# Approximate values from a learned model

compound & symmetry & case & functional & remark & result \\
\hline
AlAs0.1875Sb0.8125/In0.8125Al0.125Ga0.0625As0.75Sb0.25 on GaSb(001) & - & - & ML-HSE06 with spin–orbit coupling & this method failed a lab check & hole barrier from AlAs₀.₁₈₇₅Sb₀.₈₁₂₅ into In₀.₈₁₂₅Al₀.₁₂₅Ga₀.₀₆₂₅As₀.₇₅Sb₀.₂₅ -0.06 eV \\
Zr₂MoIn & P4/nmm & (0 0 1)-oriented surface & ML-RPBE & - & ΔE_H (RPBE) -0.04 eV \\
Ga₂GeSe & I-42d & B_Ge defect & ML-HSE06 & further charges may be stable & charge-state transition level (-/0) referenced to the VBM 0.02 eV \\
LiSrBeSi & Cmcm & (110) surface & ML-r²SCAN & - & work function Φ 2.33 eV \\
β-MoTe₂(001)/Ba₃GeO(010) stack & - & - & ML-r²SCAN+rVV10 & this method failed a lab check & interfacial work of separation 0.71 J/m² \\
Cr & Im-3m & dilute Zr solute & ML-r²SCAN & - & enthalpy of solution from the pure element 1.79 eV \\
Sn₄GeTe₅ & I4 & (1 0 0)-oriented surface, from the bulk band edges & ML-HSE06 & - & E_vac − E_VBM 4.23 eV \\
a-GeAsSe (atomic ratio Ge:As:Se = 12:40:48) & - & - & ML-HSE06 & a learned potential made the glass & estimated band gap excluding tail states 2.08 eV \\